Machine-learning estimates, not calculations

estimated HSE06 run on α-Al2O3, Ge_Al-Co_i complex (remark: shallow levels aren't counted) finished: E(-2/-3) − E_VBM = 7.93 eV
ML-HSE06 run on polar orthorhombic HfO2, W substituting for Hf and substitutional W on the Hf site side by side finished: binding energy of the neutral pair = 0.23 eV